ML-r²SCAN predicts that the (2-1-12) surface of RbScO3 [P-31c] has an E_vac − E_VBM of 3.60 eV.